Predictions of a model fitted to DFT for real and hypothetical materials

We ran ML-r²SCAN+rVV10 with HSE06 band edges on 1L HfSe2 supported on Re(10-10) (remark: this method failed a lab check) and found that its n-type Schottky barrier is 0.3 eV.